Values estimated by a neural network for real and hypothetical materials:

When SrHfMg8Zn10Ag in Cmcm is calculated with ML-r²SCAN, the cohesive energy (E_coh) is 2.01 eV/atom.
When the Al0.9375Ga0.0625As0.25P0.75–Zn0.1875Mg0.8125S heterointerface (substrate: GaP(001)) is calculated with ML-HSE06 + spin-orbit coupling, the predicted band gap Eg of Al0.9375Ga0.0625As0.25P0.75 is 2.01 eV.
We ran ML-r²SCAN on ZrNb2Cr3Mo2 in P3m1 and found that its calculated density is 8.12 g/cm³.
When Sc8Sb3PtS3 in R-3m is calculated with ML-r²SCAN, the DOS at the Fermi level is 0.565 per eV per atom.